Estimated by a model fitted to DFT

| Formula | Space group | Case | Method | Migration barrier [eV] |
|---|---|---|---|---|
| tetragonal SnO | P4/nmm, no. 129 | vacancy-assisted diffusion of substitutional sulfur on oxygen sites, neutral charge state | ML-estimated r2SCAN | 2.05 |
| 3C-SiC | F-43m, no. 216 | Zn(i) migration, neutral charge state | ML-estimated r2SCAN | 1.55 |
| diamond-cubic C | Fd-3m, no. 227 | Hf(i) migration, 2+ charge state | ML-predicted r2SCAN | 2.85 |
| rock-salt TiC | Fm-3m, no. 225 | vacancy-assisted diffusion of substitutional ruthenium on titanium sites | estimated r2SCAN | 5.01 |
| α-quartz SiO2 | P3_221, no. 154 | Cr(i) migration, 3+ charge state | ML-estimated r2SCAN | 0.51 |
| polar orthorhombic HfO2 | Pca2_1, no. 29 | Ru(i) migration, 4+ charge state | surrogate r2SCAN | 3.06 |
| zircon-type HfSiO4 | I4_1/amd, no. 141 | Au(i) migration, neutral charge state | estimated HSE06 | 0.27 |
| GeO2 | P3121 | Bi migration by the interstitial mechanism, α-quartz, charge -1 | ML-predicted HSE06 | 1.2 |
| O1 Zn1 | - | vacancy-assisted diffusion of substitutional germanium on zinc sites, neutral charge state | ML-predicted r2SCAN | 1.89 |
| rhombohedral YOF | R-3m, no. 166 | N(i) migration, 3+ charge state | ML-r2SCAN | 1.17 |
| Cd1 Te1 | - | Sb(i) migration, 1+ charge state | estimated r2SCAN | 0.62 |
| ordered crystalline InGaZnO4 | P2/m, no. 10 | W(i) migration, 3+ charge state | surrogate r2SCAN | 1.24 |